| formula | symmetry | theory | cohesive energy with spin-orbit coupling [eV/atom] |
|---|---|---|---|
| monoclinic Ti5AmN6 | C2/m | ML-DFT (r2SCAN) | 6.31 |